Approximate values from a learned model for real and hypothetical materials

Compound; Space group; Functional; Result
Mg9Ti4Nb3P24; No. 7; ML-r²SCAN; density 3.37 g/cm³
KIn3Cr2O8(OH)6; No. 166; ML-r2SCAN shifted to the HSE06 gap; birefringence at 589 nm 0.036